Estimates for ideal, clean interfaces

Compound; Method; Ideal work of separation [J/m2]
V2Se9(110) on a magnesium germanium arsenide (100) substrate; surrogate r2SCAN+rVV10; 0.79